Surrogate-model predictions

crystal	method	remark	result
C2/m TiO(201) on P-3m1 SrZn2As2(10-11)	ML-estimated r2SCAN+rVV10	this method failed a lab check: work of separation	work of separation (WoS) 1.69 J/m²
Fm-3m KI(110) on I-43d Th3Sb4(110)	ML-estimated r2SCAN+rVV10	-	work of separation (WoS) 0.52 J/m²
SrCaSn(100) (Pnma) on a PbI2(0001) (P6_3mc) substrate	ML-estimated r2SCAN+rVV10	-	work of separation (WoS) 0.36 J/m²
W2C(111) (Pbcn) on a Mo3Te4(10-11) (R-3) substrate	ML-estimated r2SCAN+rVV10	-	work of separation (WoS) 2.27 J/m²
Zr(0001) (P6_3/mmc) on a VTc(111) (Pm-3m) substrate	ML-estimated r2SCAN+rVV10	-	work of separation (WoS) 4.72 J/m²
FeB(210) (Pnma) on a Sr2Nb5O9(001) (P4/mmm) substrate	ML-estimated r2SCAN+rVV10	-	work of separation (WoS) 1.69 J/m²
Co(0001) on YPO4(100) (zircon structure)	ML-estimated r2SCAN+rVV10	this method failed a lab check: a work of adhesion's change between two substrates	interfacial cleavage energy 0.82 J/m²
Ag(111) on B-ended ScB2(0001) (aluminium diboride structure)	ML-estimated r2SCAN+rVV10	this method has passed no lab check, and failed one on pairs that react	interfacial cleavage energy 2.86 J/m²
CdP2(110) (Pna2_1) on a HfZrO4(102) (P2_1) [ferroelectric hafnia (210)] substrate	ML-estimated r2SCAN+rVV10	-	work of separation (WoS) 1.14 J/m²
Sm(0001) (P6_3/mmc) on a FeNi3(110) (Pm-3m) substrate	ML-estimated r2SCAN+rVV10	-	work of separation (WoS) 3.71 J/m²
ZrN(100) (Fm-3m) on a Ga2O3(01-12) (R-3c) substrate	ML-estimated r2SCAN+rVV10	this method failed a lab check: work of separation	work of separation (WoS) 1.83 J/m²
CuAlTe2(001) (I-42d) on a CdZnTe2(001) (P-4m2) [zincblende (100)] substrate	ML-estimated r2SCAN+rVV10	-	work of separation (WoS) 0.44 J/m²
C2/m Ni3Sn4(001) on P-6m2 MoP(0001)	ML-estimated r2SCAN+rVV10	-	work of separation (WoS) 3.95 J/m²
CuAu(001) (P4/mmm) on an AuSn(10-10) (P6_3/mmc) substrate	ML-estimated r2SCAN+rVV10	-	work of separation (WoS) 2.23 J/m²
ZrB2(0001) (P6/mmm) on a B6As(0001) (R-3m) substrate	ML-estimated r2SCAN+rVV10	this method failed a lab check: work of separation	work of separation (WoS) 5.35 J/m²
Co2AlSi2(0001) (P-3m1) on a PbTiO3(100) (P4mm) substrate	ML-estimated r2SCAN+rVV10	this method failed a lab check: work of separation	work of separation (WoS) 1.19 J/m²